Estimates from a network trained on simulations for materials that may not exist (not calculations).

[ML-r2SCAN with HSE06's shift] a-Hf–Si–As–Se (28 at.% Hf, 10 at.% Si, 27 at.% As and 35 at.% Se) (remark: a learned potential made the glass; this method failed a lab check): estimated Tauc gap = 1.91 eV
[ML-r2SCAN with HSE06's shift] a-Ge–Sb–Te–Se (45 at.% Ge, 20 at.% Sb, 29 at.% Te and 6 at.% Se) (remark: a learned potential made the glass; this method failed a lab check): estimated Tauc gap = 0.35 eV
[ML-r2SCAN with HSE06's shift] amorphous Sc76B16Te8 oxide (remark: a learned potential made the glass; this method failed a lab check): estimated Tauc gap = 4.75 eV
[ML-r2SCAN with HSE06's shift] amorphous Pb62Ga17W14Si7 oxide (remark: a learned potential made the glass; this method failed a lab check): estimated Tauc gap = 3.30 eV
[ML-r2SCAN with HSE06's shift] amorphous Au58Zr29La13 oxide (remark: a learned potential made the glass; this method failed a lab check): estimated Tauc gap = 3.40 eV
[ML-r2SCAN with HSE06's shift] a-Ag–Cr–S (27 at.% Ag, 18 at.% Cr and 55 at.% S) (remark: a learned potential made the glass; this method failed a lab check): estimated Tauc gap = 1.52 eV
[ML-r2SCAN with HSE06's shift] a-B-Zr-Hf-Si-O-N (cation ratio B:Zr:Hf:Si = 73:13:11:3, N/(N+O) = 0.66) (remark: a learned potential made the glass; this method failed a lab check): estimated Tauc gap = 3.63 eV
[ML-r2SCAN with HSE06's shift] amorphous Si39Y34Ba27 oxide (remark: a learned potential made the glass; this method failed a lab check): estimated Tauc gap = 5.86 eV
[ML-r2SCAN with HSE06's shift] amorphous Mg86Fe14 oxynitride with 39% N (remark: a learned potential made the glass; this method failed a lab check): estimated Tauc gap = 2.91 eV
[ML-r2SCAN with HSE06's shift] a-TeNaTiOx (Te:Na:Ti = 70:23:7) (remark: a learned potential made the glass; this method failed a lab check): estimated Tauc gap = 3.61 eV
[ML-r2SCAN with HSE06's shift] amorphous Si86Mg8Al6 oxide (remark: a learned potential made the glass; this method failed a lab check): estimated Tauc gap = 7.13 eV
[ML-r2SCAN with HSE06's shift] amorphous Sb43Ge11Se37S9 (remark: a learned potential made the glass; this method failed a lab check): estimated Tauc gap = 0.78 eV